compound & symmetry & theory & result \\
\hline
BaMg$_{4}$Al$_{6}$ & P$\bar{6}$m2 & ML-r²SCAN & electronic density of states at the Fermi level N(E$_{F}$) 0.374 per eV per atom \\
Y$_{3}$CoZn$_{3}$Sn$_{2}$ & P$\bar{6}$2m & ML-r²SCAN & fraction of daylight transmitted by a 10-nm-thick film 23.2 % \\
CsRbHgI$_{2}$F$_{2}$ & Cmmm & ML-r2SCAN shifted to the HSE06 gap + spin-orbit coupling & static refractive index n(0) 1.88 \\
TbCr$_{6}$Ge$_{2}$As$_{4}$ & P6/mmm & ML-r²SCAN & average volume per atom 16.2 Å³ per atom \\